# Predictions of a model fitted to DFT for known or invented materials (not simulated directly)

When an amorphous SiO<sub>2</sub>/HfO<sub>2</sub> stack with an oxide layer whose cations are 75% holmium and 25% niobium is calculated with ML-r2SCAN (remark: a learned potential made the glass; this method failed a lab check; the HfO2 is largely crystalline), the change in threshold voltage is -0.228 V.